Rough figures, taken from calculations and perturbed at random

| Formula | System | Theory | Remark | (+5/+3) level measured from the valence band maximum [eV] |
|---|---|---|---|---|
| ferroelectric orthorhombic HfO2 | C_O-Y_Hf complex | approximate HSE06 | the host may rearrange around C_O–Y_Hf(+5); C_O–Y_Hf(+5) may not be converged; the host may rearrange around C_O–Y_Hf(+3) | 2.86 |